Machine-learning estimates, not calculations

A lithium-for-hafnium substitution paired with a manganese-for-hafnium substitution in ferroelectric orthorhombic hafnium oxide was studied in surrogate HSE06 (remark: shallow levels aren't counted), where its transition level ε(2+/+) measured from the VBM equals 0.64 eV.
W migration by the interstitial mechanism in SiC (P63mc) (4H, charge +3) was studied in surrogate r²SCAN, where its migration barrier equals 2.01 eV.